Estimated by a model fitted to DFT

Compound; Symmetry; System; Method; Result
diamond-cubic Ge; Fd-3m; Hf on the Ge sublattice in the first coordination shell of the P-on-Ge substitution; ML-estimated HSE06; fixed-charge binding energy for Hf_Ge(0) + P_Ge(+1) → Hf_Ge–P_Ge(+1) 0.35 eV
MgO; Fm-3m; B_Mg substitutional defect and an interstitial F atom side by side; estimated HSE06; complex binding energy, B_Mg(-1) + F_i(-1) → B_Mg–F_i(-2) 1.04 eV
Si-I; -; nearest-neighbor pair of a V_Si vacancy and Ti in place of one Si atom; surrogate HSE06; pair binding energy for a Fermi level at the valence band's top 1.14 eV
wurtzite GaN; P63mc; Hf on Ga's site next to Mg on Ga's site; ML-estimated HSE06; energy gain upon Hf_Ga(+1) + Mg_Ga(-1) → Hf_Ga–Mg_Ga(0) 0.54 eV
monoclinic HfO2; P21/c; C occupying one Hf site directly beside a single S atom replacing O; surrogate HSE06; binding energy (positive if they attract) (between neutral defects) 2.68 eV
cubic Y2O3; -; Be on Y's site next to interstitial O; estimated HSE06; energy released by the reaction Be_Y(-1) + O_i(0) → Be_Y–O_i(-1) 0.59 eV
4H-SiC; -; Be on Si's site next to Ni on C's site; ML-estimated HSE06; binding energy (positive if they attract) (Be_Si(0) + Ni_C(+2) + h⁺ → Be_Si–Ni_C(+3)) 3.5 eV
bixbyite In2O3; -; Si in place of one O atom next to a N interstitial; surrogate HSE06; fixed-charge binding energy (q = +5) 2.04 eV
alpha-quartz GeO2; -; Al on the Ge sublattice as a nearest neighbour of substitutional Li on the Ge site; ML-HSE06; binding energy in the neutral charge state 1.77 eV
anatase TiO2; I41/amd; single Fe interstitial next to Ga on the Ti sublattice; estimated HSE06; binding energy for all-neutral constituents 3.21 eV
zinc-blende CdTe; F-43m; complex of substitutional Be on the Cd sublattice and substitutional P on the Te sublattice; surrogate HSE06; charge-neutral pair binding energy -0.05 eV
antiferrodistortive SrTiO3; -; Be on Ti's site next to Sn on Sr's site; ML-HSE06; reaction energy gain for Be_Ti(-2) + Sn_Sr(+2) → Be_Ti–Sn_Sr(0) 0.36 eV
cubic GaP; -; Te on P's site next to Y on Ga's site; ML-HSE06; binding energy (Fermi level at the conduction band's bottom) -0.01 eV
α-Al2O3; R-3c; Sc_Al substitutional defect with substitutional Cd on the Al site as its nearest neighbour; estimated HSE06; binding energy when E_F lies at mid-gap 0.11 eV
quartz (SiO2); P3221; extra, interstitial Na atom beside substitutional P on the Si sublattice; ML-predicted HSE06; binding energy for P_Si(-1) + Na_i(-1) → P_Si–Na_i(-2) 0.53 eV
SiGe, ordered as zinc blende (the real alloy is random); -; S_Si-K_i complex; estimated HSE06; Fermi-level-dependent binding energy at the valence band's top -0.57 eV